Predictions of a model fitted to DFT for possibly hypothetical materials (not simulated directly)

Formula, Space group, Case, Theory, Ionization potential [eV]
nickel orthogermanate (Ni2GeO4), Pnma, "(100) slab, from the bulk band edges", ML-HSE06, 6.36
C3O6Y2, C2/m, "(312) slab, from the bulk band edges", ML-r2SCAN, 6.35
C4CaLi12S10, P-1, "(010) slab, from the bulk band edges", ML-HSE06, 5.62
O4PtRb4, C2/m, "(010) slab, from the bulk band edges", ML-r2SCAN, 2.65
La2O5Ti, Cmc2_1, "(310) slab, from the bulk band edges", ML-r2SCAN, 5.96
Ca5La2O14Si3, C2/c, "(201) slab, from the bulk band edges", ML-HSE06, 6.55
ordered NaNbSe1.5S0.5, P3m1, "(11-20) slab, from the bulk band edges", ML-HSE06, 4.01
F7Rb3Ti, P4/mbm, "(201) slab, from the bulk band edges", ML-r2SCAN, 6.89